compound, space group, case, functional, diffusion barrier [eV]
monocalcium silicate, P2₁/c, "calcium diffusion via vacancies, ion charge: 2, path: the easiest", ML-r²SCAN on a learned potential's paths, 1.37
ordered Ga₀.₈₇₅Al₀.₁₂₅Sb, F4̄3m, "aluminum diffusing interstitially, ion charge: 3, path: the easiest", ML-HSE06 on a learned potential's paths, 0.78
LaY7Ni8Rh8, Cmcm, "Y migration by the vacancy mechanism, path: the easiest", ML-r²SCAN on a learned potential's paths, 1.21
SnMgP₁₄, Pnma, "tin diffusion via vacancies, ion charge: 2, path: the easiest", ML-r²SCAN on a learned potential's paths, 1.32